{"formula": "LaAgOTe", "sg": "P4/nmm", "case": "300 K", "xc": "ML-r2SCAN", "isotopically pure lattice thermal conductivity [W m-1 K-1]": 1.50}
{"formula": "Cs3Ce2MgSc3Te10", "sg": "P63", "case": "300 K", "xc": "ML-r²SCAN+rVV10", "isotopically pure lattice thermal conductivity [W m-1 K-1]": 0.77}
{"formula": "ThMo6Se2S6", "sg": "R-3", "case": "temperature: 300", "xc": "ML-r²SCAN+rVV10", "average LTC at 300 K excluding isotope scattering, from r2SCAN Boltzmann transport calculations [W m-1 K-1]": 3.5}
{"formula": "V3As2PPb3O18", "sg": "P-1", "case": "300 K", "xc": "ML-r2SCAN", "isotopically pure lattice thermal conductivity [W m-1 K-1]": 1.14}